Machine-learning estimates for possibly hypothetical materials (not first-principles results)

Ti6Co2O15 (R32), (0001) surface by ML-DFT-r2SCAN -> surface energy σ 1.07 J m⁻²
a-La2O3-ZrO2 (42.5 mol% ZrO2, balance La2O3) by ML-DFT-r2SCAN (remark: a learned potential made the glass) -> total dielectric constant (electronic + ionic) 26.0
ordered CdSe0.5S0.5 (R3m, rhombohedral), evaluated at temperature T = 300 K by ML-r²SCAN+rVV10 -> isotopically pure κ_ph 6.5 W/m-K
Sr6Mn23 (Fm-3m, cubic) by ML-DFT-r2SCAN -> predicted bandgap 0.00 eV
In0.5Ga0.5P/Si0.75Ge0.25 grown on GaAs(110) by ML-HSE06 with spin–orbit coupling (remark: this method failed a lab check) -> valence band lineup (In0.5Ga0.5P measured from Si0.75Ge0.25) -0.49 eV
a-In0.48Sn0.28Zn0.24O1.52 by ML-r²SCAN+rVV10 (remark: a learned potential made the glass) -> Young's modulus 111 GPa
Cs5Ba12Ga5O2 (Pm, monoclinic) by ML-DFT-r2SCAN -> heat of formation -0.60 eV/atom
monolayer h-BN on Co(10-10) by ML-r²SCAN+rVV10 -> unrelaxed work of adhesion 0.53 J m⁻²